Approximate values from a learned model (not calculations)

When Ba4AsPO [P2/m] is calculated with ML-r2SCAN, the ε_inf is 7.1.
We ran ML-HSEsol on Ag2CdO2 [P4_32_12] and found that its ε_inf is 5.7.